# A fitted model's guesses (not simulated directly)

ML-HSE06 + SOC gives the junction between Ga0.625In0.375P and AlSb0.0625P0.9375 grown on GaP(001) (remark: this method failed a lab check) a valence band discontinuity ΔE_v (positive if higher in In0.375Ga0.625P) of 0.33 eV.

ML-HSE06 + SOC gives the junction between Ga0.25In0.75As and Ga0.875In0.125As grown on InAs0.8125Sb0.1875(001) (remark: this method failed a lab check) a valence band discontinuity ΔE_v (positive if higher in In0.75Ga0.25As) of -0.22 eV.

ML-HSE06 + SOC gives GaAs0.9375Sb0.0625/Al0.375Ga0.625As on Si(001) (remark: this method failed a lab check) a valence band discontinuity ΔE_v (positive if higher in GaAs0.9375Sb0.0625) of 0.34 eV.

ML-HSE06 + SOC gives the junction between Cd0.75Zn0.25Se and AlAs grown on InP(001) (remark: this method failed a lab check) a valence band discontinuity ΔE_v (positive if higher in Zn0.25Cd0.75Se) of -0.48 eV.

ML-HSE06 + SOC predicts that the junction between Ga0.75In0.25As and In0.75Ga0.25As0.875P0.125 grown on GaAs(001) (remark: this method failed a lab check) has a valence band discontinuity ΔE_v (positive if higher in In0.25Ga0.75As) of -0.10 eV.

ML-HSE06 + SOC gives the junction between Mg0.875Hg0.125S and GaAs grown on GaAs(001) (remark: this method failed a lab check) a valence band discontinuity ΔE_v (positive if higher in Hg0.125Mg0.875S) of -2.04 eV.

ML-HSE06 + SOC predicts that the junction between AlSb0.25As0.75 and Al0.25In0.75As grown on In0.375Al0.625As(001) (remark: this method failed a lab check) has a valence band discontinuity ΔE_v (positive if higher in AlAs0.75Sb0.25) of -0.17 eV.

ML-HSE06 + SOC predicts that the junction between GaSb0.625As0.375 and ZnSe grown on InP(110) (remark: this method failed a lab check) has a valence band discontinuity ΔE_v (positive if higher in GaAs0.375Sb0.625) of 1.38 eV.